At the ML-r2SCAN+rVV10 level, the Fm-3m aluminum(100)/P4/nmm lanthanum oxyfluoride (001) interface, lattice match 3 (remark: this method failed a lab check) shows an interfacial work of separation of 0.9 J m⁻².
At the ML-r²SCAN level, Li2BrCl (space group #156) shows a r2SCAN electronic dielectric constant of 2.5.
According to ML-r2SCAN+U, Ca4CrMnO8 (calcium chromium manganese oxide) (space group #65) has an effective mass of holes of 4 mₑ.
At the ML-HSE06 level, the (10-10) surface plane of LiSrAs (lithium strontium arsenide) (space group #194) (from the bulk band edges) shows an ionization potential of 3.2 eV.